Estimates, from a fitted model

Columns: ML-estimated lattice part of the thermal conductivity [W m⁻¹ K⁻¹]; ML-estimated Debye characteristic temperature [K]
EuLa2O4 | 2.26 335
ZrVS2 | 9.5 427
Te3Ti3PBS7 | 1.45 213
TiNbRu2 | 10.7 373
Eu5Al2As6 | 1.69 236
CuCdNdTe3 | 0.84 178
NbCoGe | 13.8 468
LaMg2Ag2 | 2.03 199
Ta3Si2 | 17.5 408
NiP0.67As2.33 | 6.7 345
K2W9S11 (R-3c) | 4.03 220
Eu0.95Ca0.05Sr1.75Sb2 (I4/mmm) | 1.16 196
CoSi0.9Ge0.1 | 6.8 587
Ir0.9P0.0252Sb0.8148Se | 9.6 304
RbSmHgTe3 (Cmcm) | 0.56 134
TaC2Te | 18.4 255